crystal; symmetry; method; predicted Eg^dir [eV]
orthorhombic La₂Nb₂Bi₂O₁₁; C222₁, No. 20; ML-hybrid DFT (HSE06); 3.66
tetragonal RbAg₂As; I4₁/amd, No. 141; ML-hybrid DFT (HSE06); 1.52